At the ML-r2SCAN+rVV10 level, Pt at infinite dilution in bismuth (R3̄m, #166) shows an enthalpy of solution from the pure element of 0.73 eV.

At the ML-r2SCAN+rVV10 level, BaMn₃Sb₈S₁₆ (R3̄m, #166) (remark: without LO-TO splitting) shows a highest-frequency Γ mode without LO–TO splitting of 329 cm^-1.

According to ML-r2SCAN and r2SCAN+rVV10, Rb₂BHBr₂Cl₃ (P4/mnc, #128) has an ε(0) of 5.59.

According to an ML model of the study of a defect (r2SCAN+rVV10, against HSE06's band edges), Si on B's site in BN (P63/mmc) (remark: further charges may be stable) has a defect formation energy at mid-gap under the most favorable growth conditions of 2.97 eV.

According to ML-r2SCAN+rVV10, amorphous Ga65Sb13Si22 (remark: a learned potential made the glass) has a modulus of elasticity of 73 GPa.

At the ML-r2SCAN meta-GGA level, BeGaF5 (C2/c) shows an ε_∞ of 2.00.

At the ML-r2SCAN+rVV10 level, the (001) face of O₄SeTe₃ (P1̄, #2) (from the bulk band edges) shows an ionisation energy of 5.29 eV.

At the ML-HSE06 hybrid DFT level, a K-for-Ba substitution in BaMo₄O₈(PO₄)₂ (I4̄2m, #121) (remark: further charges may be stable) shows an acceptor ionization energy (1-/0) of 1.06 eV.

According to ML-r2SCAN+rVV10 with HSE06 band edges, BN (0001) [P6₃/mmc] grown on RbLaO₂ (101̄4) [R3̄m] has a valence band offset ΔE_v (positive if lower in RbLaO₂) of -2.12 eV.

According to ML-r2SCAN meta-GGA, a Ru contact to F-terminated diamond (110) has an interfacial energy of -1.62 J m-2.

According to ML-r2SCAN meta-GGA, the As–V antisite pair in VAsO₄ (P2₁3, #198) (charge: 0) has a formation energy of a pair of neighbouring anti-site defects of 1.91 eV.

At the ML-HSE06 hybrid DFT level, Na3La2(PO4)3 (Ia-3d) shows a predicted VBM–CBM gap of 6.01 eV.

According to an ML model of a dielectric-dependent hybrid + SOC, a β-Al₀.₅In₀.₅GaO₃/β-Al₁.₂₅In₀.₅Ga₀.₂₅O₃ heterostructure on a (2̄01) β-Al₀.₅Ga₁.₅O₃ substrate (remark: this method failed a lab check) has a conduction band offset ΔE_c (positive if lower in β-Al₀.₅In₀.₅GaO₃) of 0.53 eV.

At the ML-HSE06 + SOC level, an Al₀.₆₈₇₅Ga₀.₃₁₂₅As₀.₈₇₅P₀.₁₂₅/AlAs₀.₈₁₂₅P₀.₁₈₇₅ heterostructure on a (001) ZnSe substrate (remark: this method failed a lab check) shows a valence band offset ΔE_v (positive if lower in AlAs₀.₈₁₂₅P₀.₁₈₇₅) of 0.22 eV.

At the ML-r2SCAN meta-GGA level, LaZn₁₁Ge (C2/m, #12) shows an incompressibility of 86 GPa.

At the ML-r2SCAN+rVV10 level, selenium diiodide (C2/m, #12) shows an incompressibility of 13.8 GPa.

According to ML-r2SCAN, quasi-harmonic to first order, MgRh₂O₄ (Fd3̄m, #227) has a mean linear thermal expansion coefficient at 300 K from r2SCAN of 4.4 ppm/K.

At the ML-r2SCAN meta-GGA level, LaGa₄Al₂ (Immm, #71) shows a predicted VBM–CBM gap of 0.00 eV.

At the ML-r2SCAN meta-GGA level, the (110) face of Mg₆AlO₈ (Cmmm, #65) shows a workfunction of 5.65 eV.

According to ML-r2SCAN meta-GGA, Sn₃O₂Br₂ (Cmcm, #63) has a r2SCAN-BTE orientationally averaged lattice thermal conductivity at 300 K in the isotopically pure limit of 1.40 W/mK.

According to ML-r2SCAN+rVV10, a neutral Mg vacancy in MgHf₃S₆ (I4₁/amd, #141) (under magnesium-rich conditions) has an E_f of 1.94 eV.

According to ML-HSE06 hybrid DFT, MgAl₂Si₃O₁₀ (Amm2, #38) has an ε_∞ of 2.25.

According to ML-r2SCAN meta-GGA, the (133̄) face of AuP₂ (C2/c, #15) has a surface energy per unit area of 0.64 J m-2.

According to ML-r2SCAN meta-GGA, iron-molybdenum-titanium-boron amorphous alloy (53 at.% Fe, 35 at.% Mo, 4 at.% Ti and 8 at.% B) (remark: a learned potential made the glass) has a volumetric mass density of 8.41 g cm⁻³.